Surrogate-model predictions

| Compound | Functional | Remark | Result |
|---|---|---|---|
| orthorhombic ScSi (111)/orthorhombic Zn2SnO4 (100) [spinel (110)] interface | ML-estimated r²SCAN+rVV10 | this method failed a lab check: work of separation | interface separation energy 2.4 J m-2 |
| R3m Sb2TeSe2(0001) on C2/m Gd3BiO3(20-1) | ML-estimated r²SCAN+rVV10 | - | interface separation energy 1.2 J m-2 |
| P42/ncm AuBr(001) on R-3c AlF3(10-11) | ML-estimated r²SCAN+rVV10 | - | interface separation energy 0.2 J m-2 |
| hexagonal SrAg5 (0001)/cubic PrMg (110) interface | ML-estimated r²SCAN+rVV10 | - | interface separation energy 1.8 J m-2 |
| P6422 TaSi2(10-11) on Pm-3n V3Sn(100) | ML-estimated r²SCAN+rVV10 | - | interface separation energy 4 J m-2 |
| rhombohedral Bi4Se3 (0001)/cubic Li2O (111) interface | ML-estimated r²SCAN+rVV10 | this method failed a lab check: work of separation | interface separation energy 0.3 J m-2 |
| cubic Rh (111)/rhombohedral Bi2Se3 (0001) interface | ML-estimated r²SCAN+rVV10 | this method failed a lab check: work of separation | interface separation energy 1.5 J m-2 |
| orthorhombic NiSi (111)/tetragonal K2HgO2 (110) interface | ML-estimated r²SCAN+rVV10 | this method failed a lab check: work of separation | interface separation energy 1.2 J m-2 |
| cubic La (100)/cubic LuMg (111) interface | ML-estimated r²SCAN+rVV10 | - | interface separation energy 1.8 J m-2 |
| cubic TaIr3 (100)/cubic TmAu (110) interface | ML-estimated r²SCAN+rVV10 | - | interface separation energy 4 J m-2 |
| hexagonal YSi2 (11-20)/cubic GaP (110) interface | ML-estimated r²SCAN+rVV10 | this method failed a lab check: work of separation | interface separation energy 0.9 J m-2 |
| hexagonal Os (0001)/rhombohedral Bi3Se4 (0001) interface | ML-estimated r²SCAN+rVV10 | - | interface separation energy 2.3 J m-2 |
| cubic HfMo2 (111)/tetragonal MoSi2 (101) interface | ML-estimated r²SCAN+rVV10 | - | interface separation energy 4.5 J m-2 |
| Rh (111)/N-terminated antiperovskite-type Ti3AlN (111) interface | ML-estimated r²SCAN+rVV10 | this method has passed no lab check, and failed one on pairs that react | work of interfacial separation per unit area 4.4 J m-2 |
| tetragonal Nb4N5 (100)/monoclinic CaTiSiO5 (100) interface | ML-estimated r²SCAN+rVV10 | this method failed a lab check: work of separation | interface separation energy 1.6 J m-2 |
| I41md NbAs(001) on Cmcm YGe3(001) | ML-estimated r²SCAN+rVV10 | - | interface separation energy 3.3 J m-2 |
| Pb (111)/WC-terminated ζ-Fe2N-type W2C (110) interface | ML-estimated r²SCAN+rVV10 | this method has passed no lab check, and failed one on pairs that react | work of interfacial separation per unit area 1.9 J m-2 |
| hexagonal BaAg5 (0001)/rhombohedral CdCl2 (0001) interface | ML-estimated r²SCAN+rVV10 | this method failed a lab check: work of separation | interface separation energy 0.5 J m-2 |
| F-43m CdSe(110) on Fddd Sc2S3(001) | ML-estimated r²SCAN+rVV10 | - | interface separation energy 0.5 J m-2 |
| hexagonal Hf (0001)/cubic RuTe2 (111) interface | ML-estimated r²SCAN+rVV10 | this method failed a lab check: work of separation | interface separation energy 3 J m-2 |
| cubic Cu (100)/monoclinic Zn2V2O7 (111) interface | ML-estimated r²SCAN+rVV10 | this method failed a lab check: work of separation | interface separation energy 1.1 J m-2 |
| Fm-3m YSe(100) on Ccce AuSn4(010) | ML-estimated r²SCAN+rVV10 | - | interface separation energy 1.2 J m-2 |
| hexagonal BeO (0001)A/rhombohedral ZnPdF6 (01-12) interface | ML-estimated r²SCAN+rVV10 | - | interface separation energy 1.5 J m-2 |
| hexagonal Cd (10-10)/hexagonal Ti3Al (10-10) interface | ML-estimated r²SCAN+rVV10 | - | interface separation energy 2.6 J m-2 |